Within ML-DD-r2SCANH with spin-orbit coupling, AuCeCsSe₃ (space group I4̄) is found to have an estimated Eg of 1.48 eV.
Within ML-HSE06 hybrid DFT, Sr3ThW6Pt24 (space group P-1) is found to have an estimated Eg of 0.00 eV.
Within ML-HSE06 hybrid DFT, CuTe₇Se₈O₃₂ (space group P1) is found to have an estimated Eg of 3.13 eV.
Within an ML model of an optimally tuned hybrid with spin-orbit coupling, GdRbCs₂F₆ (space group P2₁/c) is found to have an estimated Eg of 10.78 eV.